Estimated by a model fitted to DFT

Q: What does surrogate HSE06 give for Li substituting for Al paired with the W-on-Al substitution at nearest-neighbour distance in alpha-Al2O3?
A: The binding energy associated with Li_Al(-1) + W_Al(+3) → Li_Al–W_Al(+2) is 1.73 eV.

Q: What does ML-predicted HSE06 give for a Mn atom at an interstitial site beside Ge in place of one La atom in hexagonal La2O3?
A: The fixed-charge binding energy (q = +2) is 0.99 eV.

Task: estimate the surrogate HSE06 result for As on C's site next to interstitial N in 4H-SiC (P63mc).
Answer: energy released by the reaction As_C(+1) + N_i(-1) → As_C–N_i(0) 0.38 eV

Q: What does surrogate HSE06 give for interstitial Zn next to substitutional Sc on the Zn site in zinc-blende ZnSe?
A: The binding energy, neutral complex from neutral partners is 0.4 eV.

Q: What does estimated HSE06 give for a nearest-neighbor pair of interstitial Ni and a Na atom occupying a Hf site in polar orthorhombic HfO2?
A: The binding energy (positive if they attract) (Na_Hf(-3) + Ni_i(0) → Na_Hf–Ni_i(-3)) is 0.75 eV.

Task: estimate the estimated HSE06 result for one Mg atom in place of a host Ga atom as a nearest neighbour of C at an interstitial site in zinc-blende GaAs (F-43m).
Answer: neutral complex dissociation energy 1.03 eV

Task: estimate the estimated HSE06 result for P at a site normally held by Ga as a nearest neighbour of the H_i defect in wurtzite GaN (P63mc).
Answer: association energy for P_Ga(+2) + H_i(-1) → P_Ga–H_i(+1) 1.86 eV

Task: estimate the ML-HSE06 result for the first-neighbour pair formed by the Cu interstitial and Sc on the Si sublattice in α-quartz SiO2.
Answer: binding energy (positive if they attract) (Sc_Si(-1) + Cu_i(-1) → Sc_Si–Cu_i(-2)) -0.11 eV

Q: What does surrogate HSE06 give for Be on Zr's site next to N on O's site in monoclinic ZrO2 (P21/c)?
A: The binding energy of the +1 complex is 3.5 eV.

Q: What does ML-predicted HSE06 give for an extra Li atom between lattice sites and a single Li interstitial side by side in diamond cubic Si?
A: The binding energy at E_F = mid-gap is -0.39 eV.

Q: What does estimated HSE06 give for a nickel interstitial beside silver substituting for boron in bulk hexagonal BN?
A: The binding energy of the neutral pair is 4.11 eV.

Task: estimate the ML-HSE06 result for a Be atom at an interstitial site next to an extra, interstitial H atom in rutile SnO2.
Answer: binding energy of the neutral pair -0.26 eV

Task: estimate the ML-predicted HSE06 result for an extra, interstitial C atom paired with a Cu interstitial in MgO (Fm-3m).
Answer: binding energy for C_i(+2) + Cu_i(+2) → C_i–Cu_i(+4) -1.13 eV

Task: estimate the ML-HSE06 result for one Ti atom in place of a host Ga atom in the first coordination shell of a single B atom replacing Ga in zinc-blende GaP (F-43m).
Answer: reaction energy gain for B_Ga(0) + Ti_Ga(+1) → B_Ga–Ti_Ga(+1) 0.01 eV

Task: estimate the surrogate HSE06 result for N on the O site paired with P substituting for O in cubic Y2O3 (Ia-3).
Answer: neutral binding energy 1.6 eV

Task: estimate the estimated HSE06 result for an extra Cr atom between lattice sites directly beside the Mn interstitial in β-Si3N4.
Answer: reaction energy gain for Cr_i(0) + Mn_i(0) → Cr_i–Mn_i(0) 1.25 eV

Q: What does surrogate HSE06 give for the N_C-Mn_i complex in C (Fd-3m)?
A: The charge-conserving binding energy for N_C(0) + Mn_i(+1) → N_C–Mn_i(+1) is 2.96 eV.

Q: What does ML-HSE06 give for bismuth on the germanium site next to an antimony atom occupying a silicon site in SiGe, ordered as zinc blende (the real alloy is random)?
A: The complex binding energy with E_F at the conduction band's bottom is 0.12 eV.

Q: What does ML-predicted HSE06 give for one Lu atom in place of a host Zn atom immediately neighbouring the Ta_Zn substitutional defect in wurtzite ZnO (P63mc)?
A: The charge-conserving binding energy for Lu_Zn(+1) + Ta_Zn(+3) → Lu_Zn–Ta_Zn(+4) is -1.27 eV.

Task: estimate the surrogate HSE06 result for Li on the Al sublattice directly beside the V_Al defect in wurtzite AlN.
Answer: binding energy when E_F lies at the conduction band's bottom -2.38 eV

Q: What does estimated HSE06 give for an interstitial Be atom directly beside Ti substituting for Ga in β-Ga2O3 (C2/m)?
A: The binding energy at E_F = the host's own trapped hole's level is -0.76 eV.

Task: estimate the surrogate HSE06 result for Ti on Zr's site next to interstitial Li in HfZrO4 (Pc) (an ordered alloy).
Answer: charge-neutral pair binding energy 2.09 eV

Task: estimate the estimated HSE06 result for sodium replacing a strontium atom next to tin on the strontium site in tetragonal SrTiO3.
Answer: binding energy of the complex formed via Na_Sr(-1) + Sn_Sr(+2) → Na_Sr–Sn_Sr(+1) 0.04 eV

Task: estimate the surrogate HSE06 result for Ta substituting for Ga and the Fe_i defect side by side in crystalline InGaZnO4, with Ga and Zn ordered in rows.
Answer: E_B (neutral) 0.2 eV